Values estimated by a neural network for materials that may not exist (not simulated directly).

CrFe4SbCl2O8 (No. 36), migration of the Cl interstitial, ion charge: 2, path: the easiest by ML-r2SCAN+U on a learned potential's paths => migration energy barrier 0.6 eV
Sr2In2O5 (No. 46), Sr vacancy (Vac_Sr) diffusion, ion charge: 2, path: the easiest by ML-HSE06 on a learned potential's paths => migration energy barrier 1.5 eV